# Surrogate-model predictions (not simulated directly)

Li5Cu5Ni6As2Ir6 [P-62m] by ML-r2SCAN meta-GGA → ħω_p 3.52 eV
Zn4ScCa [P6/mmm] by ML-r2SCAN meta-GGA → ħω_p 4.57 eV
Ti3Co8Ni3Te18RhSe6 [R3] by ML-r2SCAN meta-GGA → ħω_p 1.45 eV
Y2PtAl6Ge4 [R-3m] by ML-r2SCAN meta-GGA → ħω_p 3.88 eV
Sc6Co3Si6Pt [Cmce] by ML-r2SCAN meta-GGA → Drude plasma frequency calculated with r2SCAN 2.20 eV
TiV5In2 [P-4m2] by ML-r2SCAN meta-GGA → ħω_p 1.63 eV
Ag10Ga10In2Zn3Sc6 [R3] by ML-r2SCAN meta-GGA → ħω_p 3.35 eV
GaZn2Rh4Al [P4/mmm] by ML-r2SCAN meta-GGA → ħω_p 5.88 eV
Ni6Ba9Se4S8 [R3m] by ML-r2SCAN+rVV10 → ħω_p 1.04 eV
Hg4Te3Se [I-42m] by ML-r2SCAN+rVV10 → ħω_p 0.45 eV
La5Ge4 [P63/mcm] by ML-r2SCAN meta-GGA → ħω_p 1.57 eV
SnVNi2 [I4/mmm] by ML-r2SCAN meta-GGA → ħω_p 2.48 eV
La3ZnGe [P-1] by ML-r2SCAN meta-GGA → ħω_p 1.88 eV
Pt12ZnIn3 [P4/mmm] by ML-r2SCAN meta-GGA → ħω_p 4.43 eV
Zr8Co5Si3Sn2 [Fmm2] by ML-r2SCAN meta-GGA → ħω_p 1.62 eV
SnCo2CrN [P4/mmm] by ML-r2SCAN meta-GGA → ħω_p 3.17 eV
MgCa4Sr [Pmma] by ML-r2SCAN meta-GGA → ħω_p 2.67 eV
YSc6Pd3Au13 [Fmmm] by ML-r2SCAN meta-GGA → ħω_p 3.65 eV
Sr6CaCd2 [C2/m] by ML-r2SCAN meta-GGA → ħω_p 2.65 eV
Sn2Sc3Y3La6 [P21] by ML-r2SCAN, from the Fermi surface → direction-averaged plasma frequency 1.43 eV
Mn3ZnAs [Cmcm] by ML-r2SCAN meta-GGA → ħω_p 2.55 eV
Al8Ti3Ba [R3m] by ML-r2SCAN meta-GGA → ħω_p 2.16 eV
AuRhBaAs2 [P42nm] by ML-r2SCAN meta-GGA → ħω_p 3.96 eV
TiCoPtSn [Pmmm] by ML-r2SCAN meta-GGA → ħω_p 3.17 eV